# Output of a DFT surrogate (not first-principles results)

With ML-r2SCAN, we obtain for the Zr₅Si₃/β-Ga₂O₃(100) metal-semiconductor junction an interface energy E_int of -2.19 J m⁻².
With an ML model of a dielectric-dependent hybrid with spin–orbit coupling, we obtain for the β-Ga₁.₅Al₀.₅O₃/β-AlGa₀.₅In₀.₅O₃ heterojunction, coherently strained to (001)-oriented β-AlGaO₃ (remark: this method failed a lab check) a valence band offset (β-Al₀.₅Ga₁.₅O₃ relative to β-AlIn₀.₅Ga₀.₅O₃) of -0.14 eV.
With ML-r²SCAN+rVV10 with HSE06 band edges, we obtain for a WSi₂(110) contact to monolayer MoSSe (S side down) (remark: this method failed a lab check) an electron injection barrier of 0.44 eV.
With ML-HSE06 with spin–orbit coupling, we obtain for the Ge/Ge₀.₉₃₇₅Si₀.₀₆₂₅ heterojunction, coherently strained to (110)-oriented GaAs (remark: this method failed a lab check) a valence band offset (Ge relative to Si₀.₀₆₂₅Ge₀.₉₃₇₅) of 0.04 eV.
With an ML model of a dielectric-dependent hybrid with spin–orbit coupling, we obtain for the NaNbO₃/LaSc₀.₇₅Ga₀.₂₅O₃ heterojunction, coherently strained to (001)-oriented KNbO₃ (remark: this method failed a lab check) a valence band offset (NaNbO₃ relative to LaGa₀.₂₅Sc₀.₇₅O₃) of 0.10 eV.
With ML-r²SCAN+rVV10, we obtain for Ba₃CsSi₄ (P2₁/m, #11) a bulk elastic modulus of 28.2 GPa.
With ML-r²SCAN+rVV10, we obtain for ReRuO₅ (Pmm2, #25) a heat of formation of -1.46 eV per atom.
Calculations on the (100) surface of FeRhAs (F-43m) with ML-RPBE yield an adsorption energy of atomic hydrogen at the GGA-RPBE level of -0.14 eV.